{"formula": "ScAl3(110) [Pm-3m] on a Te2O5(001) [P2_1] substrate", "xc": "ML-r2SCAN+rVV10 with HSE06 band edges", "remark": "this method failed a lab check", "electron Schottky barrier [eV]": 0.38}